Estimated by a model fitted to DFT

P63/mmc Ru(0001) deposited on I4/mcm Zr2Ni(110) by surrogate r2SCAN+rVV10 => interface separation energy 5.08 J m⁻²
Pt(001)/V2O5(001) by surrogate r2SCAN+rVV10 (remark: this method failed a lab check: a work of adhesion's change between two substrates) => work of interfacial separation per unit area 0.81 J m⁻²
Fm-3m Co2MnGa(111) deposited on P63/mmc InGaO3(0001) by surrogate r2SCAN+rVV10 (remark: this method failed a lab check: work of separation) => interface separation energy 2.48 J m⁻²
C2/m MgV2O6(001) on P21/c HfO2(10-1) by surrogate r2SCAN+rVV10 => interface separation energy 1.82 J m⁻²
P63/mmc Ta2AlC(0001) deposited on Fm-3m CoSi2(111) by surrogate r2SCAN+rVV10 => interface separation energy 4.52 J m⁻²
Immm RbO(011) deposited on Immm Rb2PtS2(011) by surrogate r2SCAN+rVV10 => interface separation energy 0.27 J m⁻²
Fm-3m Rh2P(110) deposited on Pm-3m BaMoO3(100) by surrogate r2SCAN+rVV10 => interface separation energy 2 J m⁻²
P63/mmc SrCuAs(11-20) deposited on Pbca ZnSb(100) by surrogate r2SCAN+rVV10 => interface separation energy 1.18 J m⁻²
P4/mmm FePt(100) deposited on Fm-3m ZrO2(111) by surrogate r2SCAN+rVV10 (remark: this method failed a lab check: work of separation) => interface separation energy 1.4 J m⁻²
Im-3m K(110) deposited on P63/mmc InSe(0001) by surrogate r2SCAN+rVV10 (remark: this method failed a lab check: work of separation) => interface separation energy 0.65 J m⁻²
P-62m Pd2Si(10-10) deposited on Fm-3m CaO(100) by surrogate r2SCAN+rVV10 (remark: this method failed a lab check: work of separation) => interface separation energy 1.23 J m⁻²
Pm-3m LaCd(111) deposited on Cmcm ScSi(001) by surrogate r2SCAN+rVV10 => interface separation energy 1.88 J m⁻²
P63/mcm Hf5Si3(10-10) deposited on Cmcm SrSn(111) by surrogate r2SCAN+rVV10 => interface separation energy 2.12 J m⁻²
Pm-3m YPd3(100) on Cmcm TiSi2(010) by surrogate r2SCAN+rVV10 => interface separation energy 3.96 J m⁻²
Ir(001)/TaN-terminated Ta2N(10−11) by surrogate r2SCAN+rVV10 (remark: this method has passed no lab check, and failed one on pairs that react) => work of interfacial separation per unit area 4.33 J m⁻²
I4/mmm In(001) deposited on Fd-3m LaPt2(100) by surrogate r2SCAN+rVV10 => interface separation energy 2.29 J m⁻²